{"formula": "HgxZn1−xTe (x = 0.625)/CdxMg1−xTe (x = 0.5) heterojunction, (110) orientation, at the in-plane lattice constant of CdTe", "xc": "ML-HSE06+SOC", "remark": "this method failed a lab check", "conduction band offset (Cd0.5Mg0.5Te relative to Hg0.625Zn0.375Te) [eV]": 1.16}